These calculated values have been blurred a little, so none is exact.

For the metastable trap level Et − Ev (3+/4+) for a defect pair of N on the O site and Ta on the Hf site in baddeleyite-type hafnium(IV) oxide, the approximate HSE06 value is 0.9 eV.
Property: complex binding energy (positive if bound) for neutral defects; system: Sn on Ga's site next to Zn on Ga's site in wurtzite GaN (P63mc); approximate HSE06 value: about 3.26 eV.
We consider F_i diffusion in bixbyite diindium trioxide (Ia-3, q = -1), for which the approximate r²SCAN 3D migration barrier is about 1.6 eV.
For a defect pair of Cl on the Se site and a Se vacancy in 2H-tungsten(IV) selenide (P6_3/mmc), the complex binding energy (positive if bound) for neutral defects expected from approximate HSE06 is 1.13 eV.
